A fitted model's guesses (not first-principles results).

## Mn4Se3S (R3m, rhombohedral)
ML-r2SCAN meta-GGA results
electron polaron mass: 1.7 m_e

## Rb3SbSe16 (Fd-3, cubic)
ML-r2SCAN meta-GGA results
r2SCAN gap without the coupling: 1.3 eV